Estimated by a model fitted to DFT

At the surrogate r2SCAN+rVV10 level, a film of hexagonal titanium(10-11) on orthorhombic Ir3Si4(100) shows a work of separation of 4.53 J/m^2.

At the surrogate r2SCAN+rVV10 level, RuAl(110) on NiGe(210) (MnP structure) (remark: this method has passed no lab check, and failed one on pairs that react) shows a work of separation of 3.2 J/m^2.

At the surrogate r2SCAN+rVV10 level, a film of tetragonal Hf3Si2(100) on orthorhombic silver copper sulfide (010) (remark: this method failed a lab check: work of separation) shows a work of separation of 2.83 J/m^2.

At the surrogate r2SCAN+rVV10 level, a film of tetragonal Ba2HfS4(110) on rhombohedral TlErS2(0001) shows a work of separation of 0.21 J/m^2.

At the surrogate r2SCAN+rVV10 level, a film of rutile iridium oxide (110) on hexagonal nickel antimonide (10-10) shows a work of separation of 1.53 J/m^2.

According to surrogate r2SCAN+rVV10, a film of cubic trimolybdenum silicide (110) on cubic FeNi3(110) has a work of separation of 5.13 J/m^2.

At the surrogate r2SCAN+rVV10 level, a film of hexagonal tantalum diboride (0001) on hexagonal lithium peroxide (10-12) (remark: this method failed a lab check: work of separation) shows a work of separation of 7.28 J/m^2.

At the surrogate r2SCAN+rVV10 level, a film of monoclinic zirconium tritelluride (001) on cubic zirconia(110) (remark: this method failed a lab check: work of separation) shows a work of separation of 0.45 J/m^2.